film of cubic CoSi(100) on monoclinic Ag2SiS3(001); ML-r2SCAN+rVV10 with HSE06 band edges (remark: this method failed a lab check); electron Schottky barrier 1.13 eV